- monoclinic Ba₂ZnO₃(001) with a hexagonal NbAu₂(101̄0) overlayer: ML-r2SCAN+rVV10 with HSE06 band edges (remark: this method failed a lab check) electron barrier 0.73 eV
- rhombohedral NaYS₂(101̄4) with an orthorhombic Ni₂Si(101) overlayer, coincidence cell 2: ML-r2SCAN+rVV10 with HSE06 band edges (remark: this method failed a lab check) electron barrier 0.94 eV
- P63/mmc Lu(10-11) on Fm-3m Xe(110): ML-r2SCAN+rVV10 with HSE06 band edges (remark: this method failed a lab check) electron barrier 1.80 eV
- cubic antiperovskite K₃AuO(100) with a tetragonal TiAl₃(112) overlayer: ML-r2SCAN+rVV10 with HSE06 band edges (remark: this method failed a lab check) electron barrier 0.08 eV
- tetragonal Si₃Ge(112) [diamond structure (110)] with a hexagonal Zr(101̄0) overlayer: ML-r2SCAN+rVV10 with HSE06 band edges (remark: this method failed a lab check) electron barrier 0.33 eV
- SiO₂(101) (I4̄2d) with a cubic LaNi₂(111) overlayer: ML-r2SCAN+rVV10 with HSE06 band edges (remark: this method failed a lab check) electron barrier 2.28 eV
- Cu₃ZrS₄(110) (P4̄3m) with a cubic LuMg(110) overlayer: ML-r2SCAN+rVV10 with HSE06 band edges (remark: this method failed a lab check) electron barrier 0.46 eV
- tetragonal Ca₂ZnN₂(110) with a C15 PrPt₂(100) overlayer, coincidence cell 2: ML-r2SCAN+rVV10 with HSE06 band edges (remark: this method failed a lab check; 4f levels left out) electron barrier 0.36 eV
- rhombohedral InF₃(011̄2) with a face-centered cubic Pb(110) overlayer, coincidence cell 2: ML-r2SCAN+rVV10 with HSE06 band edges (remark: this method failed a lab check) electron barrier 0.58 eV
- monoclinic ScTaO₄(110) with a C49 ZrSi₂(010) overlayer: ML-r2SCAN+rVV10 with HSE06 band edges (remark: this method failed a lab check) electron barrier 1.17 eV
- P21/m MoTe2(001) on C2/c Bi2Se3O10(110): ML-r2SCAN+rVV10 with HSE06 band edges (remark: this method failed a lab check) electron barrier 1.62 eV
- trigonal SrSb₂O₆(112̄0) with a cubic YPt₃(111) overlayer: ML-r2SCAN+rVV10 with HSE06 band edges (remark: this method failed a lab check) electron barrier 1.10 eV
- rhombohedral BaGeF₆(112̄0) with a fcc Cu(111) overlayer, coincidence cell 2: ML-r2SCAN+rVV10 with HSE06 band edges (remark: this method failed a lab check) electron barrier 2.31 eV
- orthorhombic GeSe(100) with a hexagonal Sc₅Ge₃(0001) overlayer: ML-r2SCAN+rVV10 with HSE06 band edges (remark: this method failed a lab check) electron barrier 0.33 eV
- P6422 TaSi2(10-10) on Pmc21 AlInN2(010) [wurtzite (10-10)]: ML-r2SCAN+rVV10 with HSE06 band edges (remark: this method failed a lab check) electron barrier 0.36 eV
- Pm-3m Ti3AlC(110) on P63/m Si3N4(0001): ML-r2SCAN+rVV10 with HSE06 band edges (remark: this method failed a lab check) electron barrier 3.45 eV
- Fm-3m Al(111) on Fmmm Rb2P3(111): ML-r2SCAN+rVV10 with HSE06 band edges (remark: this method failed a lab check) electron barrier 1.00 eV
- cubic Ba₂MgWO₆(110) with a tetragonal TiSb₂(110) overlayer: ML-r2SCAN+rVV10 with HSE06 band edges (remark: this method failed a lab check) electron barrier 0.32 eV
- monoclinic GdNbO₄(110) with a cubic Fe(100) overlayer: ML-r2SCAN+rVV10 with HSE06 band edges (remark: this method failed a lab check; 4f levels left out) electron barrier 1.25 eV
- tetragonal CuGaS₂(110) with a cubic AuZn(110) overlayer: ML-r2SCAN+rVV10 with HSE06 band edges (remark: this method failed a lab check) electron barrier 1.14 eV
- wurtz-stannite Cu₂MgSiSe₄(010) with a cubic YMg(111) overlayer: ML-r2SCAN+rVV10 with HSE06 band edges (remark: this method failed a lab check) electron barrier 0.85 eV
- Fm-3m VN(100) on P63/mmc ScAl3C3(0001): ML-r2SCAN+rVV10 with HSE06 band edges (remark: this method failed a lab check) electron barrier 0.94 eV
- chalcopyrite CaGeN₂(101) with a B2 YbIn(110) overlayer: ML-r2SCAN+rVV10 with HSE06 band edges (remark: this method failed a lab check) electron barrier 1.80 eV
- cubic CaO(100) with a MAX-phase Ti₂GaN(0001) overlayer: ML-r2SCAN+rVV10 with HSE06 band edges (remark: this method failed a lab check) electron barrier 1.16 eV